Estimated by a model fitted to DFT

Calculations on P4/nmm Ta2Se(001) on Pm-3m TmIn3(111) with surrogate r2SCAN+rVV10 yield a work of separation of 0.72 J/m². With surrogate r2SCAN+rVV10, we obtain for fcc Ag(110) on a trigonal GeO<sub>2</sub>(01-11) substrate (remark: this method failed a lab check: work of separation) a work of separation of 1.89 J/m². With surrogate r2SCAN+rVV10, we obtain for tetragonal PdHg(110) on a trirutile MgTa<sub>2</sub>O<sub>6</sub>(101) substrate (remark: this method failed a lab check: work of separation) a work of separation of 0.58 J/m². With surrogate r2SCAN+rVV10, we obtain for F-43m CdTe(100) on Fm-3m SrTe(100) a work of separation of 0.6 J/m².